Machine-learning estimates for materials that may not exist (not calculations).

Compound; Symmetry; Method; Phonon-limited resistivity at 300 K [μΩ cm]
orthorhombic PdRhP; No. 43; ML-r2SCAN meta-GGA; 44.0
orthorhombic RhSc4Ge8; No. 25; ML-r2SCAN meta-GGA; 39.6
orthorhombic ZrScCSe; No. 53; ML-r2SCAN meta-GGA; 34.3
hexagonal Au12PdAl2; No. 187; ML-GGA-PBEsol; 10.1
hexagonal Ga9Zn6Mg10Si5; No. 194; ML-r2SCAN meta-GGA; 30.5
cubic Rh6SrP4; No. 216; ML-r2SCAN meta-GGA; 69
UCu2In; Fm-3m; ML-GGA-PBEsol; 37.3
monoclinic AlGaZn; No. 12; ML-r2SCAN meta-GGA; 7.3
HfZnCa2; P4/mmm; ML-r2SCAN meta-GGA; 39.3
tetragonal AgRhBa2N; No. 123; ML-r2SCAN meta-GGA; 17.9
hexagonal Ga3V5O; No. 193; ML-r2SCAN meta-GGA; 95
tetragonal InC2; No. 131; ML-r2SCAN meta-GGA; 11.2
trigonal Zn2MgSb2; No. 164; ML-r2SCAN meta-GGA; 67
orthorhombic Au8Ru3Er3; No. 71; ML-r2SCAN meta-GGA; 48
cubic Co6ZnTi6Zr; No. 225; ML-r2SCAN meta-GGA; 37.4
Y3ScCo3Rh5; Cmme; ML-r2SCAN meta-GGA; 37.9